Task: estimate the ML-r2SCAN+U shifted to the HSE06 gap result for LiTcO5As in Pnma, No. 62.
Answer: refractive index along the c axis at 589 nm 2.28

Task: estimate the ML-r2SCAN+rVV10 shifted to the HSE06 gap result for potassium beryllium arsenide (KBeAs) in P-6m2, No. 187.
Answer: refractive index along the c axis at 589 nm 2.47

Q: What does ML-r2SCAN+rVV10 shifted to the HSE06 gap give for Lu2Te2BrF in P3m1?
A: The refractive index along the c axis at 589 nm is 2.46.

Task: estimate the ML-r2SCAN shifted to the HSE06 gap result for CrBaTeO6 in P312, No. 149.
Answer: refractive index along the c axis at 589 nm 1.87

Q: What does ML-r2SCAN+rVV10 shifted to the HSE06 gap give for Na2Li4SbAs in Pmm2?
A: The refractive index along the c axis at 589 nm is 3.18.

Task: estimate the ML-r2SCAN shifted to the HSE06 gap result for potassium platinum germanide (K3PtGe4) in Pmmn, No. 59.
Answer: refractive index along the c axis at 589 nm 3.66

Task: estimate the ML-r2SCAN+rVV10 shifted to the HSE06 gap result for Rb5PS4Cl2 in Amm2, No. 38.
Answer: refractive index along the c axis at 589 nm 1.77

Task: estimate the ML-r2SCAN+rVV10 shifted to the HSE06 gap result for AgCa4Li4Cs3S8 in P-1, No. 2.
Answer: refractive index along the c axis at 589 nm 2.14